Neither calculated nor measured, every value below is a machine-learned model's estimate of what the named method would find. Some random noise has been added.

Method: surrogate hybrid DFT (HSE06); property: binding energy (positive if they attract) (between neutral defects); structure: the (Bi_Si–Br_Si) defect complex in zincblende SiGe (an ordered alloy); value: 0.70 eV.
For reference, the surrogate hybrid DFT (HSE06) binding energy (positive if they attract) (between neutral defects) for a vacancy–Mg defect pair (VSi–MgSi) in zinc-blende SiGe (F4̄3m, an ordered alloy) is about 2.2 eV.
Question: For Ga on Si's site next to Y on Ge's site in zinc-blende SiGe (F-43m, an ordered alloy), what is the binding energy E_b (neutral defects, > 0 is attractive) in surrogate hybrid DFT (HSE06)? Answer: 0.7 eV.
In the case of an extra Ru atom between lattice sites held at a cluster of one N substituted next to a vacancy in Ge (remark: all defects neutral), the interstitial-to-cluster binding energy from surrogate hybrid DFT (HSE06) is about 3.7 eV.
The surrogate hybrid DFT (HSE06) number for the binding energy of the complex (energy cost of separating the pair) for neutral defects of Br on Si's site next to Zn on Ge's site in zinc-blende SiGe (F-43m, an ordered alloy) is about 2.2 eV.
Surrogate hybrid DFT (HSE06) total binding energy (neutral cluster relative to all its separate neutral parts, positive if bound) for the vacancy-centred NZnV cluster in α-germanium: 2.39 eV.
We consider an extra Pd atom between lattice sites bound to the Be2V complex in diamond-cubic Ge (Fd-3m) (remark: all defects neutral), for which the surrogate hybrid DFT (HSE06) interstitial-to-cluster binding energy is about 3.16 eV.
